Estimated by a model fitted to DFT

ML-r²SCAN run on 4H-SiC, magnesium hopping between interstitial positions, doubly positive finished: migration barrier = 2.46 eV